ML-DD-RSH-CAM predicts that Si on the Sc site (SiSc) in O7 Sc2 Si2 [C2/m] (remark: further charges may be stable) has an ε(0/-) − Ev of 7.31 eV.

ML-r2SCAN+U predicts that yttrium zinc nickel oxide (Y2ZnNiO6) [P-1] has a bulk modulus of 177 GPa.

ML-DFT (r2SCAN) predicts that the Gd-Hg compound GdHg2 [P6/mmm] has a ΔHf of -0.50 eV per atom.

ML-r2SCAN with HSE06's shift predicts that melt-quenched amorphous Zr0.56Si0.44O2 (remark: a learned potential made the glass; this method failed a lab check) has a predicted optical gap E_opt from Tauc extrapolation of 5.47 eV.

an ML model of a dielectric-dependent hybrid + spin-orbit coupling predicts that PbHf0.75Sn0.25O3/PbHf0.25Sn0.75O3 on KTaO3(001) (remark: this method failed a lab check) has a conduction band offset (PbHf0.25Sn0.75O3 relative to PbHf0.75Sn0.25O3) of 0.05 eV.

ML-r2SCAN+rVV10 predicts that melt-quenched amorphous silicon zirconium oxynitride (Zr/(Si+Zr) = 0.19, N/(N+O) = 0.38) (remark: a learned potential made the glass) has a density (d) of 3.19 g/cm³.

ML-r2SCAN+rVV10 gives the (1 0 0) surface of Ag1 H4 Mo1 N1 O4 [I-4] (from the bulk band edges) an ionization potential (IP) of 6.18 eV.

ML-DFT (r2SCAN) predicts that the Er2Pt/CdSe(10-10) interface has a specific interfacial energy of -1.52 J/m2.

ML-r2SCAN+rVV10 with HSE06 band edges predicts that a trigonal MgBe2N2(0001)/orthorhombic Bi2S3(100) heterostructure has a valence band offset (MgBe2N2 relative to Bi2S3) of 0.79 eV.

ML-DFT (r2SCAN) predicts that the Ta-Fe-Co compound TaFeCo4 [P3m1] has a ΔHf of -0.07 eV per atom.

ML-r2SCAN+rVV10 gives Cu2 Ge1 Na1 Se4 [I-42m] a predicted Eg of 0.00 eV.

ML-r2SCAN+D4 gives P5 S1 Sc6 [C2/m] an elastic shear modulus of 74 GPa.

ML-DFT (r2SCAN) gives the VNi2/Ge(100) interface a specific interfacial energy of 0.72 J/m2.

ML-DFT (r2SCAN) gives calcium magnesium lutetium oxide (Ca6MgLu2O12) [C2/m] a conduction-band effective mass of 2.63 m_0.

an ML model of a dielectric-dependent hybrid + spin-orbit coupling predicts that a NaTaO3/K0.5Ag0.5Ta0.75Sb0.25O3 heterostructure on LaAl0.75Sc0.25O3(001) (remark: this method failed a lab check) has a conduction band offset (K0.5Ag0.5Ta0.75Sb0.25O3 relative to NaTaO3) of -0.19 eV.

ML-r2SCAN+rVV10 gives Pm-3m HoHg(110) on Pnnm RuP2(010) (remark: this method failed a lab check) an ideal work of separation (W_sep) of 2.46 J/m2.

ML-DFT (r2SCAN) predicts that the Y-Mg-Zn-Ni compound Y4Mg16ZnNi3 [Pm] has an elastic shear modulus of 22.4 GPa.

ML-DFT (r2SCAN) gives the (100) surface of NaCrP2S6 [P21/c] a surface energy γ of 0.14 J/m2.

ML-DFT (r2SCAN) gives melt-quenched amorphous La0.61Si0.39O1.7 (remark: a learned potential made the glass) a ΔEf of -3.45 eV per atom.

ML-hybrid DFT (HSE06) gives Bi3 Dy1 O13 Pb1 Si3 [P3] (remark: 4f levels left out) a predicted Eg of 4.52 eV.

ML-r2SCAN with HSE06 band edges predicts that a Cd interstitial (Cd_i) in Cd2 S1 Se7 Si3 [Cm] (in the growth regime where the defect forms most readily) (remark: further charges may be stable) has an energy of defect formation with the Fermi level at the gap centre of 1.52 eV.

ML-r2SCAN+rVV10 gives amorphous Si58Ti27Zn15 oxide (remark: a learned potential made the glass) a density (d) of 2.91 g/cm³.

ML-r2SCAN+rVV10 predicts that a half-Heusler VFeSb(110)/hexagonal PbCl2(0001) [4H polytype] junction (remark: this method failed a lab check) has an ideal work of separation (W_sep) of 0.59 J/m2.

ML-DFT (r2SCAN) predicts that the (2 2 -1) surface of K1 La4 O4 Te3 Tl1 [C2/m] has an ionization potential (IP) of 3.88 eV.

ML-DD-RSH-CAM predicts that La-site Zr (ZrLa) in lanthanum yttrium telluride (LaYTe3) [Cmcm] (remark: further charges may be stable) has an ε(+/0) − Ev of 0.53 eV.

ML-DFT (r2SCAN) predicts that barium strontium iridium oxide (Ba3SrIr2O8) [P4/mmm] has a predicted Eg of 0.00 eV.

ML-r2SCAN+rVV10 predicts that CuAu(101)/LaScO3(010) (orthorhombic perovskite structure) (remark: this method failed a lab check) has a separation work of 1.18 J/m2.

ML-r2SCAN and PBEsol+U predicts that B4 O8 Sb1 [P-42_1m] has a low-frequency dielectric constant of 12.3.

ML-DFT (r2SCAN) predicts that the (001) surface of HfMgZnN2 [C2221] has a surface energy γ of 1.32 J/m2.

ML-DFT (r2SCAN) gives a single chromium impurity atom in Ti [P6_3/mmc] a solution energy relative to the elemental solute of 0.58 eV.

ML-r2SCAN+rVV10 gives a cubic KBr(100)/tetragonal HfO2(100) junction (remark: this method failed a lab check) an ideal work of separation (W_sep) of 0.55 J/m2.

ML-DFT (r2SCAN) gives melt-quenched amorphous Fe0.58Si0.15B0.27 (remark: a learned potential made the glass) a density (d) of 6.59 g/cm³.